Rough figures, taken from calculations and perturbed at random.

For the Ta(100) [Im3̄m]/SrTe(100) [Fm3̄m] interface (remark: this method failed a lab check: a barrier's change between two metals on one substrate), the hole barrier expected from approximate r2SCAN+rVV10 with HSE06 band edges is 1.96 eV.
Result for the C-on-Si substitution with 7 Ti and 2 Si neighbours in the film of the a-Ti₀.₅₀Si₀.₅₀-on-Si contact (site 11, sample 7), approximate HSE06 + spin-orbit coupling level, segregation energy from the bulk: about -0.4 eV.
The approximate r²SCAN prediction for the segregation energy (from the interior of Si0.75Ge0.25) of carbon occupying germanium or silicon sites at the interface of silicon grown on (001)-oriented Si₀.₇₅Ge₀.₂₅ (1.66×10¹⁴/cm²) (remark: the alloy is an ordered stand-in) is about -0.10 eV.
Within approximate HSE, the binding energy (positive if they attract) (between neutral defects) for a hydrogen–zinc defect pair (Hᵢ–Zn_Ga) in GaP comes to 2.82 eV.
Here the metastable transition level above valence band (+1/0) for a tantalum–nitrogen defect pair (Ta_Hf–N_O) in ordered Hf₀.₅Zr₀.₅O₂ (No. 7, compositionally ordered alloy) is given by approximate HSE as about 1.23 eV.
Checked the approximate HSE06 + spin-orbit coupling segregation energy from the bulk for substitutional Sb on Si site 2 of plane 2, with 4 Si nearest neighbors, in sample 10 of an amorphous Ti₀.₅₀Si₀.₅₀ contact to Si and got -0.80 eV.
The upper bound on the migration barrier (in all three dimensions) that approximate r²SCAN assigns to interstitial carbon (Cᵢ) diffusion in zircon-type HfSiO₄ (charge state -2) is 1.64 eV.
With approximate r2SCAN+rVV10 with HSE06 band edges, the electron barrier from the lower sheet into the upper for a bilayer with Mo₀.₅W₀.₅S₂ on top of WSi₂N₄ is -1.0 eV.
Density functional theory with approximate r²SCAN puts the upper bound on the migration barrier (in all three dimensions) for interstitial carbon (Cᵢ) diffusion in AlN (charge state +2) at 2.6 eV.
Turning to C migration by the interstitial mechanism in CaF2 (Fm-3m, fluorite-type, charge -2, unpaired electrons: 2) (remark: In r2SCAN a form with the displaced host atom further from the guest, or the host further rearranged, lies up to 0.3 eV below the lowest compact form), the approximate HSE migration barrier (within the (1 1 1) plane) amounts to 1.2 eV.
